These calculated values have been blurred a little, so none is exact

crystal & case & method & migration energy (within the (0 0 1) plane) [eV] \\
\hline
hcp Ti & In_Ti–V_Ti complex & approximate r2SCAN & 1.24 \\